These calculated values have been blurred a little, so none is exact.

Note that the approximate r2SCAN (VASP, on a learned potential's structure, mesh ang: 24) segregation energy per defect for a Σ5(210) grain boundary in Cu with O in hole 1 and O in hole 2, in a 2-fold cell is -1.59 eV.
In the case of a bilayer with PtS2 on top of MoS2, the conduction band discontinuity ΔEc (positive if higher in PtS2) from approximate r2SCAN+rVV10 with HSE06 band edges is about -0.06 eV.
Our approximate r2SCAN (VASP, on a learned potential's structure, coarse mesh) estimate of the segregation energy per defect for a (11-21) grain boundary in Ru with O in hole 1 and C in hole 3 is about -0.34 eV.
For the W_sep of a hexagonal WC(10-10)/kesterite-type Cu2ZnGeTe4(001) stack (remark: this method failed a lab check: work of separation), approximate r2SCAN+rVV10 yields about 1.0 J/m².
Our approximate DFT (r2SCAN) estimate of the vacancy formation energy (Evf) for Al migration by the vacancy mechanism in Pt (Fm-3m, fcc, on Pt's site, paired with a vacancy of Pt) is 1.0 eV.
The approximate DFT (r2SCAN) functional places the upper limit of the migration energy for three-dimensional diffusion for Ca migration by the vacancy mechanism in La2O3 (P-3m1, hexagonal, on La's site, paired with a vacancy of La, charge -4) (remark: The guest and the vacancy have formal charges of one sign, so they may repel, and be kept together only by the definition) at about 1.8 eV.
Within approximate DFT (r2SCAN), the highest transition-state energy among solute hops for vacancy-mediated Au diffusion on the Ag sublattice in Ag (Fm-3m, cubic, fcc) comes to about 0.68 eV.
Based on approximate DFT (r2SCAN), the shift of the VBO and CBO (In0.5Al0.5P − In0.5Ga0.5P) for In0.5Al0.5P on (001) In0.5Ga0.5P with Bi substitution for P at the interface (0.78×10¹⁴ atoms/cm²) is estimated at about 0.00 eV.
We report the approximate hybrid DFT (HSE06) energy change on moving the impurity from bulk germanium to the interface for interstitial Cl at the Ge/Si(110) interface (1.59×10¹⁴ atoms/cm²) (remark: another sort of site lies lower) as 0.02 eV.
